crystal, space group, functional, estimated band gap [eV]
Cl12 Hf3 Mn1 Rb1, "Pmn21, No. 31", ML-r²SCAN+U, 1.0
CaAlGeAs3, P4/nmm, ML-r²SCAN+rVV10, 0.0
Cd3 Mn1 O4, "I4/mmm, No. 139", ML-r²SCAN+U, 0.0
Pd4 Pt3, "Immm, No. 71", ML-DFT (r2SCAN), 0.0
Ga2 Ti3 Zn1, "P4/mmm, No. 123", ML-DFT (r2SCAN), 0.0
In1 Mg1 Te5, "P4/mmm, No. 123", ML-DFT (r2SCAN), 0.0
MgSc3Ni2, C2/m, ML-DFT (r2SCAN), 0.0
Li2 O2 Pd1, "P321, No. 150", ML-r²SCAN+rVV10, 1.7
Cd5 Te8 Tl2, "I-4m2, No. 119", ML-r²SCAN+rVV10, 0.4
Cu1 Ni3 Te8 W2, "R3m, No. 160", ML-DFT (r2SCAN), 0.0
ZnSn2P2, P222, ML-r²SCAN+rVV10, 0.1
Sc4TaTeS4Br2, Cm, ML-r²SCAN+D4, 0.0
Ir1 Ti1 W2, "P3121, No. 152", ML-DFT (r2SCAN), 0.0
Mg5In6O14, P2/m, ML-DFT (r2SCAN), 2.4
HfZr2Si2, P4/mbm, ML-DFT (r2SCAN), 0.0
Tc9As4Au2F6, P3m1, ML-DFT (r2SCAN), 0.0
Ag9 F27 Mn2 Pu3, "I4/mcm, No. 140", ML-DFT (r2SCAN), 0.0
Ba2 Mg2 Sr3 Y2, "P-3m1, No. 164", ML-DFT (r2SCAN), 0.0
Ba1 Bi3, "C2/m, No. 12", ML-DFT (r2SCAN), 0.0
Be4 Hf1 O7 Pb1, "F-43m, No. 216", ML-DFT (r2SCAN), 4.2
Sc4Zr5C6N2HF, "R3m, No. 160", ML-DFT (r2SCAN), 0.0
Al5 Cu4 Fe1, "P4/mmm, No. 123", ML-DFT (r2SCAN), 0.0
Li6Y6Sn2Te17As2S2, I4, ML-r²SCAN+rVV10, 0.5
Ca1 La2 Mg5, "I4/mmm, No. 139", ML-DFT (r2SCAN), 0.0